Estimates, from a fitted model

Columns: ML-estimated hardness [GPa]; ML-estimated enthalpy of formation [eV/atom]; ML-estimated melting point T_m [kelvins]; ML-estimated modulus of rigidity [GPa]
TaSi = 13.7 -0.51 2389 110
cubic Rb2Te0.98Se0.02 (Fm-3m, no. 225) = 0.308 -1.21 1059 5.5
GdSe0.1007S0.9063O0.015 = 4.45 -2.29 2452 48
AlMo = 5.7 -0.28 2055 100
HgBa2Se3 = 1.33 -1.63 1365 19
KAg2P = 1.67 -0.21 952 14
ClGeTe = 1.02 -0.50 597 10
Nb0.55Tm2.45 = 0.92 -0.03 1538 29
MnP0.5Si0.5 = 8.9 -0.48 1405 90
V5AlB2 = 14.6 -0.53 2084 140
SbPdO = 6.4 -0.90 1265 44
CeYS3 = 3.22 -2.40 1927 35
YbHf3Mg2As5 = 5.4 -1.05 1935 51
Pr2VPt3 = 4.66 -0.87 1719 38
Mo2AlC = 5.6 -0.23 2185 110
KNb3W2O12 = 9.1 -2.57 1721 61
Si2Ti5Hf2C5 = 5.2 -0.93 2696 140
La0.22Sr0.78B6 = 29.5 -0.45 2769 120
EuCeTlSe3 = 1.48 -1.79 1563 21
cubic CaTc (Pm-3m, no. 221) = 2.23 0.19 1314 27
Ta0.08Nb0.92C = 18.4 -0.73 3671 210
Hf0.9Zr0.1V2 = 4.59 -0.08 1787 31
SmNi3B = 6.7 -0.48 1521 66
TmCrB4 = 25.5 -0.72 2506 200